Cu2DyGe2 in I4/mmm by ML-GGA-PBEsol => room-temperature resistivity 12.4 μΩ cm
Rh3Pd2Al15La3 in P6_3/mmc by ML-r2SCAN meta-GGA => room-temperature resistivity 32.5 μΩ cm
AuCuAl4Zr4 in C2/m by ML-r2SCAN meta-GGA => room-temperature resistivity 51 μΩ cm
InZnMgSc in Pmmm by ML-r2SCAN meta-GGA => room-temperature resistivity 12.0 μΩ cm
Er3CoGe2Rh3 in P-62m by ML-r2SCAN meta-GGA => room-temperature resistivity 45.7 μΩ cm
La2Pd3S2 in I2_13 by ML-r2SCAN meta-GGA => room-temperature resistivity 99 μΩ cm
Cr4P3 in C2/m by ML-PBEsol + SOC => room-temperature resistivity 115 μΩ cm
Sc2Rh5ZnRu2 in P4/mbm by ML-r2SCAN meta-GGA => room-temperature resistivity 48 μΩ cm